Approximate values from a learned model

When hexalithium uranate in R-3, rhombohedral is calculated with ML-r2SCAN meta-GGA, the high-frequency dielectric constant ε<sub>∞</sub> is 3.22.

When Ag<sub>2</sub>Hg<sub>3</sub>I<sub>8</sub>·H<sub>2</sub>O in Cm, monoclinic is calculated with ML-r²SCAN and r²SCAN+rVV10, the high-frequency dielectric constant ε<sub>∞</sub> is 5.43.

When barium bismuth niobate in Cmc2<sub>1</sub>, orthorhombic is calculated with ML-HSEsol, the high-frequency dielectric constant ε<sub>∞</sub> is 5.13.

When strontium pyrophosphate in C2/c, monoclinic is calculated with ML-r2SCAN meta-GGA, the ε<sub>∞</sub> (r2SCAN) is 2.59.

When AgGaCr4S8 in F-43m is calculated with ML-HSE06 hybrid DFT, the high-frequency dielectric constant ε<sub>∞</sub> is 7.97.

We ran ML-r2SCAN meta-GGA on V<sub>2</sub>In<sub>4</sub>SiO<sub>12</sub> in P2<sub>1</sub>/c, monoclinic and found that its high-frequency dielectric constant ε<sub>∞</sub> is 5.19.

When ZrPdO<sub>4</sub> in P2/c, monoclinic is calculated with ML-r²SCANh, the high-frequency dielectric constant ε<sub>∞</sub> is 7.31.

We ran ML-r2SCAN meta-GGA on Rb<sub>3</sub>NbO<sub>4</sub> in Pnma, orthorhombic and found that its ε<sub>∞</sub> (r2SCAN) is 2.64.

When BeAl<sub>15</sub>As<sub>15</sub>Te in Cm, monoclinic is calculated with ML-r2SCAN meta-GGA, the ε<sub>∞</sub> (r2SCAN) is 8.2.

When Ca3SSe2 in P-3m1 is calculated with ML-r²SCAN and r²SCAN+rVV10, the high-frequency dielectric constant ε<sub>∞</sub> is 4.91.

We ran ML-HSE06 hybrid DFT on Ba<sub>4</sub>Mg<sub>7</sub>In<sub>2</sub>F<sub>24</sub> in P1, triclinic and found that its high-frequency dielectric constant ε<sub>∞</sub> is 2.44.

We ran ML-HSE06 hybrid DFT on LuBr<sub>2</sub> in Pnna, orthorhombic and found that its high-frequency dielectric constant ε<sub>∞</sub> is 4.95.

When Li<sub>4</sub>Hf<sub>2</sub>Si<sub>3</sub>O<sub>12</sub> in R-3c, rhombohedral is calculated with ML-HSE06 hybrid DFT, the high-frequency dielectric constant ε<sub>∞</sub> is 2.85.

We ran ML-HSE06 hybrid DFT on ZnCrO(NbO<sub>4</sub>) in C2/c, monoclinic and found that its high-frequency dielectric constant ε<sub>∞</sub> is 4.58.

When SrMgCl<sub>4</sub> in P2/c, monoclinic is calculated with ML-r2SCAN meta-GGA, the high-frequency dielectric constant ε<sub>∞</sub> is 2.81.

We ran ML-r²SCAN+U and HSE06 on BaMn<sub>2</sub>(SbO<sub>4</sub>)<sub>2</sub> in R-3, rhombohedral and found that its high-frequency dielectric constant ε<sub>∞</sub> is 3.54.

When BaAl2SnO5 in I222 is calculated with ML-r2SCAN meta-GGA, the high-frequency dielectric constant ε<sub>∞</sub> is 3.64.

When Li<sub>2</sub>[B(OH)<sub>4</sub>]Cl in P4/nmm, tetragonal is calculated with ML-r2SCAN meta-GGA, the high-frequency dielectric constant ε<sub>∞</sub> is 2.34.

When BaSrAlTaO<sub>6</sub> in P6<sub>3</sub>/mmc, hexagonal is calculated with ML-r2SCAN meta-GGA, the high-frequency dielectric constant ε<sub>∞</sub> is 4.06.

When Ag<sub>2</sub>MgGeS<sub>4</sub> in I-42m, tetragonal is calculated with ML-r2SCAN meta-GGA, the high-frequency dielectric constant ε<sub>∞</sub> is 5.74.

When MgSn<sub>2</sub>O<sub>5</sub> in C2/c, monoclinic is calculated with ML-HSE06 hybrid DFT, the high-frequency dielectric constant ε<sub>∞</sub> is 3.61.

When C<sub>34</sub>H<sub>42</sub>Cl<sub>2</sub>N<sub>2</sub> in P-1, triclinic is calculated with ML-HSE06 hybrid DFT, the high-frequency dielectric constant ε<sub>∞</sub> is 2.79.

We ran ML-r2SCAN meta-GGA on double perovskite IrZnLa<sub>2</sub>O<sub>6</sub> and found that its high-frequency dielectric constant ε<sub>∞</sub> is 6.86.

We ran ML-HSE06 hybrid DFT on Ag<sub>3</sub>NbO<sub>2</sub>S<sub>2</sub> in Cmm2, orthorhombic and found that its high-frequency dielectric constant ε<sub>∞</sub> is 4.90.

When Ag<sub>3</sub>Ga<sub>2</sub>AlS<sub>6</sub> in I-4, tetragonal is calculated with ML-HSE06 hybrid DFT, the high-frequency dielectric constant ε<sub>∞</sub> is 5.55.

We ran ML-r²SCAN+U and HSE06 on La2NiRuO6 in R-3 and found that its high-frequency dielectric constant ε<sub>∞</sub> is 5.63.

When CrPO<sub>2</sub>F<sub>11</sub> in P2<sub>1</sub>/c, monoclinic is calculated with ML-HSE06 hybrid DFT, the high-frequency dielectric constant ε<sub>∞</sub> is 2.21.

We ran ML-HSE06 hybrid DFT on CaB5O7F3 in P21 and found that its high-frequency dielectric constant ε<sub>∞</sub> is 2.20.

When diphosphorus pentoxide in P2<sub>1</sub>2<sub>1</sub>2<sub>1</sub>, orthorhombic is calculated with ML-HSE06 hybrid DFT, the high-frequency dielectric constant ε<sub>∞</sub> is 2.54.

When RbCaVO<sub>4</sub> in P2<sub>1</sub>/m, monoclinic is calculated with ML-r²SCANh, the high-frequency dielectric constant ε<sub>∞</sub> is 2.81.

When Sr<sub>6</sub>P<sub>3</sub>N in R-3, rhombohedral is calculated with ML-r²SCAN and r²SCAN+rVV10, the high-frequency dielectric constant ε<sub>∞</sub> is 5.88.

When BaLa<sub>2</sub>PtO<sub>5</sub> in P4/mbm, tetragonal is calculated with ML-HSE06 hybrid DFT, the high-frequency dielectric constant ε<sub>∞</sub> is 4.86.